# Output of a DFT surrogate for materials that may not exist (not simulated directly)

We ran ML-r2SCAN on a neutral vacant Si site in Ir2Si3 (space group P2_1/m) (Si-rich) and found that its ΔEf is 1.8 eV.
When a neutral vacant S site in Ta3MgS6 (space group P6_322) (S-rich) is calculated with ML-r2SCAN, the ΔEf is 3.9 eV.
We ran ML-r2SCAN on a neutral vacant O site in Sc4NpSrO10 (space group Cc) (O-rich) and found that its ΔEf is 4.1 eV.
When a neutral vacant Se site in Sn9U2Rb20Se24S10 (space group Ccce) (Se-rich) is calculated with ML-r2SCAN+rVV10, the ΔEf is 1.0 eV.
We ran ML-r2SCANh on a neutral vacant Se site in HgSr5Rb2Ge2Se4 (space group C2) (Se-rich) and found that its ΔEf is 4.9 eV.
When a neutral vacant Cu site in CuAg2PTe4 (space group I-4) (Cu-rich) is calculated with ML-r2SCAN+rVV10, the ΔEf is 0.1 eV.
We ran ML-r2SCAN+rVV10 on a neutral vacant La site in SnLa6Rb2GeTe6 (space group Fm-3m) (La-rich) and found that its ΔEf is 3.2 eV.
When a neutral O vacancy in Sr2FeNbO6 (space group I4/m) (O-rich) is calculated with ML-r2SCAN, the ΔEf is 4.9 eV.